Learned estimates of DFT results for known or invented materials (not first-principles results).

At the ML-r²SCAN+rVV10 level, the (001) surface of BaScCuSe3 in Pnma (from the bulk band edges) shows a VBM depth below vacuum of 3.3 eV.
At the ML-DFT-r2SCAN level, V4Fe3Ni in No. 47 shows a predicted band gap E_g of 0.0 eV.
At the ML-r²SCAN+rVV10 level, a (0 1 0) slab of ordered Ba2Hf0.5Ti0.5Se2S2 in No. 65 (from the bulk band edges) shows a VBM depth below vacuum of 4.5 eV.
At the ML-PBEsol+U level, BaMnF4 in No. 36 (remark: without LO-TO splitting) shows a highest-frequency Γ mode without LO–TO splitting of 436 1/cm.
At the ML-DFT-r2SCAN level, La2ZrO5 in No. 15 (temperature: 300) shows an isotropic average of the lattice thermal conductivity tensor at 300 K without isotopic disorder (phonon Boltzmann equation, r2SCAN meta-GGA) of 2.4 W m-1 K-1.
At the ML-DFT-r2SCAN level, the In2AsP(110)/Zn interface shows a γ_int of 0.6 J m-2.
According to ML-DFT-PBEsol, Ta3Nb4Cu2Au6 in No. 107 has a bulk modulus B_0 of 195 GPa.
At the ML-DD-RSH-CAM level, Sb-site O (OSb) in KSb in No. 14 (remark: further charges may be stable) shows a (+/0) level relative to the valence band maximum of 0.6 eV.
At the ML-DFT-r2SCAN level, Au6AsS5Br in R3c shows a hole mass of 1.4 m0.
According to ML-DFT-r2SCAN, a (1 1 -3) slab of Ag2MnO5 in No. 15 has a surface energy of 0.6 J m-2.
At the ML-r²SCAN+rVV10 level, Al4V11Cr4Ga11 in No. 136 shows a heat of formation of -0.2 eV atom⁻¹.
According to ML-HSE06 + spin-orbit coupling, the Al0.4375In0.5625As–Al0.5625Ga0.4375As0.4375Sb0.5625 heterointerface (substrate: AlP0.25Sb0.75(001)) (remark: this method failed a lab check) has a VBO (first layer relative to the second layer) of -0.4 eV.